These calculated values have been blurred a little, so none is exact

approximate r2SCAN predicts that the interstitial Hf atom carrying total charge 0 in SiGe, ordered as zinc blende (the real alloy is random) (unpaired electrons: 2) (remark: If the spin changes on the way, to 0 unpaired electrons, the barrier in HSE06 could be as low as 1.75 eV) has an activation energy for migration (in all three dimensions) of 1.78 eV.
approximate HSE06 predicts that Ag on Zn's site next to Na on Zn's site in zinc-blende ZnS in F-43m has a binding energy (positive if they attract) (Ag_Zn(-1) + Na_Zn(-1) → Ag_Zn–Na_Zn(-2)) of -0.22 eV.